Estimates for ideal, clean interfaces

When zirconium nitride (100) on a tungsten disilicide (001) substrate is calculated with estimated r2SCAN+rVV10, the work of separation W_sep is 3.15 J/m2.
When Fm-3m VH2(111) on Pm-3m FeNi3(110) is calculated with estimated r2SCAN+rVV10, the work of separation W_sep is 3.57 J/m2.
When Pd(111) on Re-ended ReB2(0001) (rhenium diboride structure) is calculated with estimated r2SCAN+rVV10 (remark: this method has passed no lab check, and failed one on pairs that react), the work of separation W_sep is 4.95 J/m2.
We ran estimated r2SCAN+rVV10 on tungsten disulfide (0001) on an aluminum carbide (0001) substrate and found that its work of separation W_sep is 0.4 J/m2.
We ran estimated r2SCAN+rVV10 on P-3m1 Ta2C(10-10) on Fm-3m ZrN(100) and found that its work of separation W_sep is 3.71 J/m2.
When silicon (100) on a lithium iodide (100) substrate is calculated with estimated r2SCAN+rVV10, the work of separation W_sep is 0.5 J/m2.
When molybdenum (100) on a Ti2GaC (0001) substrate is calculated with estimated r2SCAN+rVV10, the work of separation W_sep is 4.39 J/m2.
When zirconium ditelluride (0001) on a radium (100) substrate is calculated with estimated r2SCAN+rVV10, the work of separation W_sep is 0.96 J/m2.
When Y2BiO2 (001) on a terbium (10-10) substrate is calculated with estimated r2SCAN+rVV10, the work of separation W_sep is 2.55 J/m2.
When P63/mmc Zr(10-11) on P63mc KSnAs(10-10) is calculated with estimated r2SCAN+rVV10 (remark: this method failed a lab check: work of separation), the work of separation W_sep is 2.13 J/m2.
We ran estimated r2SCAN+rVV10 on Im-3m Cr(110) on Pnma BaH2(100) (remark: this method failed a lab check: work of separation) and found that its work of separation W_sep is 1.53 J/m2.
When neodymium hexaboride (111) on a potassium antimonide (0001) substrate is calculated with estimated r2SCAN+rVV10 (remark: this method failed a lab check: work of separation), the work of separation W_sep is 0.77 J/m2.
We ran estimated r2SCAN+rVV10 on Ga4GeO8 (20-1) on a KNdTe2 (0001) substrate and found that its work of separation W_sep is 0.55 J/m2.
When tantalum disulfide (0001) on a Nb4AlC3 (0001) substrate is calculated with estimated r2SCAN+rVV10, the work of separation W_sep is 2.86 J/m2.
When dititanium nitride (110) on a dimolybdenum nitride (001) substrate is calculated with estimated r2SCAN+rVV10, the work of separation W_sep is 4.73 J/m2.
We ran estimated r2SCAN+rVV10 on Pd3Te2 (110) on a dirhodium phosphide (111) substrate and found that its work of separation W_sep is 2.2 J/m2.
We ran estimated r2SCAN+rVV10 on C2/m NbTe2(20-1) on Cmc21 Mg2PN3(100) (remark: this method failed a lab check: work of separation) and found that its work of separation W_sep is 0.52 J/m2.
We ran estimated r2SCAN+rVV10 on lanthanum oxysulfide (0001) on a SrMg2N2 (0001) substrate and found that its work of separation W_sep is 0.86 J/m2.
When Ti2GaN (0001) on a cadmium fluoride (111) substrate is calculated with estimated r2SCAN+rVV10 (remark: this method failed a lab check: work of separation), the work of separation W_sep is 3.43 J/m2.
We ran estimated r2SCAN+rVV10 on Nb3Au (100) on a molybdenum disilicide (001) substrate and found that its work of separation W_sep is 4.02 J/m2.
When Nb3Au (100) on a zinc silicon nitride (010) substrate is calculated with estimated r2SCAN+rVV10 (remark: this method failed a lab check: work of separation), the work of separation W_sep is 3.37 J/m2.
When tantalum carbide (100) on a rhodium (100) substrate is calculated with estimated r2SCAN+rVV10, the work of separation W_sep is 3.52 J/m2.
We ran estimated r2SCAN+rVV10 on strontium cyanamide (01-12) on a copper gallium diselenide (110) substrate and found that its work of separation W_sep is 0.91 J/m2.
When CaGeN2 (001) on a Bi2TeO5 (100) substrate is calculated with estimated r2SCAN+rVV10, the work of separation W_sep is 1.31 J/m2.